## CaZr2Sn2 (P21/m)
ML-DFT (r2SCAN) results
estimated E_gap: 0.0 eV

## crystalline In3W on a ZrO2 substrate, interfacial oxygen 7 nm⁻²
ML-DFT (r2SCAN) results
remark: a learned potential made the glass; this method failed a lab check
effective work function of the metal on the dielectric: 4.5 eV

## amorphous Al71Si17Sc12 oxide
ML-DFT (r2SCAN) results
remark: a learned potential made the glass
energy of formation: -3.2 eV per atom

## amorphous B95Sr5 oxynitride with 24% N
ML-r2SCAN with HSE06's shift results
remark: a learned potential made the glass; this method failed a lab check
estimated Eg (Tauc): 5.6 eV

## glassy Y0.66Si0.27Sc0.07O1.293N0.228
ML-hybrid DFT (HSE06) results
remark: a learned potential made the glass
estimated electronic gap counting tail states: 4.3 eV

## rhombohedral YSb5O12 (R-3m), at 300 K
ML-DFT (r2SCAN) results
isotopically pure κph: 1.8 W/(m K)

## rhombohedral CuFeGa8Mn4 (R-3m), point defect Va_Cu^{0}, Cu-rich
ML-DFT (r2SCAN) results
ΔEf: 0.6 eV

## trigonal UCaRb2S4 (P3m1)
ML-DD-RSH-CAM with spin-orbit coupling results
estimated E_gap: 3.1 eV

## melt-quenched amorphous Co69Zr20B11
ML-DFT (r2SCAN) results
remark: a learned potential made the glass
formation energy E_f: -0.1 eV per atom

## monoclinic Rh3AgCa3F17 (C2/c)
ML-DFT (r2SCAN) results
shear modulus: 22 GPa

## glassy Si0.61W0.39O0.933N0.971
ML-r2SCAN+rVV10 results
remark: a learned potential made the glass
density ρ: 5.3 g/cm3

## defect chalcopyrite ZnIn2Se4 (100) covered by orthorhombic ZnSiN2 (010)
ML-r2SCAN+rVV10 with HSE06 band edges results
band offset VBM(film) − VBM(substrate): -0.6 eV

## monoclinic Ga2Mn4Ca5BaO16 (Pm)
ML-r2SCAN+U results
bulk modulus: 149 GPa

## orthorhombic Sc3La3As2O12 (C2221), point defect Va_O
ML-r2SCAN with HSE06 band edges results
remark: further charges may be stable
E(+/0) - E_VBM: 2.5 eV

## Sc15Ni9S28 (P4/mbm)
ML-DFT (r2SCAN) results
heat of formation: -1.6 eV per atom

## cubic IrLiRb2F6 (Fm-3m)
ML-DFT (r2SCAN) results
me*: 3 m_e